# Values estimated by a neural network for real and hypothetical materials

ML-r2SCAN+rVV10 predicts that the LiC2H3O3 bilayer (remark: this method failed a lab check) has a work of separation W_sep of 0.360 J m⁻².
an ML model of the study of adsorption in HSE06+D4 (starting from r2SCAN+rVV10's structures) predicts that the monoclinic Er2 Ir1 K3 S6 (1 0 0) surface (space group C2/m) has a sulfur adsorption energy E_ads at the HSE06-D4 level of -0.06 eV.
ML-r2SCAN+rVV10 gives orthorhombic Ag2 S2 Se1 Zr1 (space group Cmc2_1) an average electron effective mass of 1.09 m_e.
ML-r²SCAN predicts that the Cu_Mn + Mn_Cu antisite pair in orthorhombic Cu6 Mn1 (space group Pma2) (charge: 0) has a formation energy of a pair of neighbouring anti-site defects of -0.16 eV.